Machine-learning estimates, not calculations

Compound & Method & Remark & Result \\
\hline
In(101) on Pt-ended PtCoO2(0001) (delafossite structure) & surrogate r2SCAN+rVV10 & this method has passed no lab check, and failed one on pairs that react & interfacial cleavage energy 4.08 J/m2 \\
cubic HoTl (100) on top of cubic carbon (111) & surrogate r2SCAN+rVV10 & this method failed a lab check: work of separation & work of separation (WoS) 4.43 J/m2 \\
Pm-3m SrMg(100) on Cmcm Zr3AlN(001) & surrogate r2SCAN+rVV10 & - & work of separation (WoS) 2 J/m2 \\
P42/mnm IrO2(100) on Fm-3m BaSe(100) & surrogate r2SCAN+rVV10 & this method failed a lab check: work of separation & work of separation (WoS) 1.26 J/m2 \\